Output of a DFT surrogate for real and hypothetical materials (not calculations).

ML-r²SCAN run on CaMg₅Sn₂ (Immm) finished: enthalpy of formation = -0.26 eV per atom
ML-r²SCAN run on amorphous Mg54Si23Al23 oxide (remark: a learned potential made the glass) finished: formation energy = -2.96 eV per atom
ML-r²SCAN+rVV10 with HSE06 band edges run on ZnBe₄Se₅ (I4̄), Ir_Be, at the defect's most favorable μ limit (remark: further charges may be stable) finished: defect formation energy E^f for a mid-gap Fermi level = 2.31 eV
ML-r²SCANh run on K2CoSiO4 (Pca21) finished: ε_inf = 2.67
ML-r²SCAN with HSE06 band edges run on HgZnS2 (Pna21), interstitial Zn (remark: further charges may be stable) finished: ε(+/0) − Ev = 1.65 eV
ML-r²SCAN run on Tc3Cu on amorphous ZrO2 (remark: a learned potential made the glass) finished: unrelaxed interfacial separation energy per unit area = 2.15 J m⁻²
ML-r²SCAN with HSE06's shift run on a-B₂O₃-P₂O₅-Al₂O₃ (36 mol% P₂O₅ and 7 mol% Al₂O₃, balance B₂O₃) (remark: a learned potential made the glass; this method failed a lab check) finished: predicted E_Tauc = 7.70 eV
ML-r²SCAN+rVV10 run on Sc₃Bi₂Te (013) surface (Fddd) finished: work function φ = 3.70 eV
ML-r²SCAN+rVV10 run on Ba₄N₂HF (R3̄m) finished: hole effective mass = 2.14 m_0
ML-r²SCAN run on Hg₂CdIn₂S₅ (Cm) finished: static dielectric constant = 14.8
ML-r²SCAN run on Y₃RuPt₂Sn₃ (P6̄2m) finished: room-temperature resistivity = 34.4 μΩ cm
ML-r²SCAN with HSE06's shift run on a-HfO₂-B₂O₃-SiO₂ (26.6 mol% B₂O₃ and 12.7 mol% SiO₂, balance HfO₂) (remark: a learned potential made the glass; this method failed a lab check) finished: predicted E_Tauc = 5.95 eV
ML-r²SCAN and r²SCAN+rVV10 run on CaPb₂O₂Cl₂ (C2/m) finished: static dielectric constant = 13.9
ML-r²SCAN run on Al₅Sb (Cmmm) finished: predicted bandgap = 0.00 eV
ML-r²SCAN+rVV10 run on I41md NbP(101) on R3m BaTiO3(11-20) (remark: this method failed a lab check) finished: work per unit area to separate the interface into two free surfaces = 1.61 J m⁻²
an ML model of the study of adsorption in HSE06+D4 (starting from r²SCAN+rVV10's structures) run on RhCu₃ (211) surface (Pm3̄m) finished: adsorption energy E_ads of CO calculated using HSE06 with the D4 dispersion correction = -2.34 eV